compound; symmetry; case; functional; remark; result
NaCuAl2Si; I4/mmm; (1 1 0) surface plane; ML-r2SCAN; -; work function Φ 3.76 eV
La2Ni3 on Si(111), with segregated Te; -; -; ML-r2SCAN; -; energy per unit interface area -1.37 J m⁻²
CuW3O10; P21/c; O(i), in the growth that favours it most; ML-r2SCAN with HSE06 band edges; further charges may be stable; formation energy ΔEf with the Fermi level at the center of the bandgap 2.45 eV
Mg2Pd6B; Fm-3m; -; ML-r2SCAN; -; modulus of rigidity (G) 52 GPa
NiSi2(111)/LaSF(101), lattice match 3; -; -; ML-r2SCAN+rVV10; this method failed a lab check; work per unit area to separate the interface into two free surfaces 0.96 J m⁻²
Ge12S88 glass (at.%); -; -; an ML model of a learned potential; -; density 2.15 g/cm3
amorphous In87W7Si6 oxide; -; -; ML-r2SCAN; a learned potential made the glass; static relative permittivity εr 16.3
MgSnO2; Pca21; -; ML-HSE06; -; estimated bandgap energy 2.68 eV
In0.625Ga0.375As/In0.4375Al0.125Ga0.4375As0.5P0.5 heterostructure, (001) orientation, at the in-plane lattice constant of InP; -; -; ML-HSE06+SOC; this method failed a lab check; band offset VBM(In0.625Ga0.375As) − VBM(In0.4375Al0.125Ga0.4375As0.5P0.5) 0.19 eV
VO; C2/m; at 300 K; ML-r2SCAN+U; -; lattice contribution to thermal conductivity in the isotopically pure limit 34 W/m-K
Ce(HPO3)2; P-3m1; H vacancy; ML-r2SCAN with HSE06 band edges; further charges may be stable; (+/0) donor level above the valence band 1.72 eV
bilayer MnBr2; -; -; ML-r2SCAN+rVV10; this method failed a lab check; energy per unit area required to separate the layers 0.195 J m⁻²